Machine-learning estimates, not calculations

## monoclinic HfO2, complex formed by the nitrogen interstitial and the nitrogen interstitial (N_i–N_i)
ML-estimated DFT-HSE06 results
binding energy (positive if they attract) (N_i(-3) + N_i(-3) → N_i–N_i(-6)): -1.05 eV